At the ML-r²SCAN+rVV10 level, LiC(101)/La$_2$TiO$_5$(010) (remark: this method failed a lab check) shows a work of separation of 0.99 J/m². According to ML-r²SCAN+rVV10, P213 RhSi(100) on Fm-3m CdO(100) (remark: this method failed a lab check) has a work of separation of 1.69 J/m². According to ML-r²SCAN+rVV10, Pmmn Cu3Sn(001) on Pna21 CdP2(110), fit 3 (remark: this method failed a lab check) has a work of separation of 0.99 J/m². According to ML-r²SCAN+rVV10, KMgF$_3$(100)/LaOCl(001) (remark: this method failed a lab check) has a work of separation of 0.37 J/m². At the ML-r²SCAN+rVV10 level, bcc W(100)/NbTe$_4$(110), fit 3 (remark: this method failed a lab check) shows a work of separation of 2.68 J/m². At the ML-r²SCAN+rVV10 level, Rh$_2$O$_3$(010)/cubic PbTiO$_3$(110), fit 4 (remark: this method failed a lab check) shows a work of separation of 2.46 J/m². According to ML-r²SCAN+rVV10, P4/nmm ZrSiSe(001) on P-6m2 NbN(10-12), fit 3 (remark: this method failed a lab check) has a work of separation of 2.09 J/m². According to ML-r²SCAN+rVV10, Im-3m Fe(110) on Cmce BaSiN2(010) (remark: this method failed a lab check) has a work of separation of 0.72 J/m². At the ML-r²SCAN+rVV10 level, P-4m2 InGaAs2(112) [zincblende (110)] on Pm-3n Nb3Au(111) (remark: this method failed a lab check) shows a work of separation of 2.77 J/m². At the ML-r²SCAN+rVV10 level, LiGa(110)/Si(111), fit 3 (remark: this method failed a lab check) shows a work of separation of 2.15 J/m². According to ML-r²SCAN+rVV10, R-3m PtCoO2(0001) on Pnma GeS(100) (remark: this method failed a lab check) has a work of separation of 3.33 J/m². According to ML-r²SCAN+rVV10, Pnma Co2Si(001) on P63/mmc Ti3AlC2(0001) (remark: this method failed a lab check) has a work of separation of 4.72 J/m².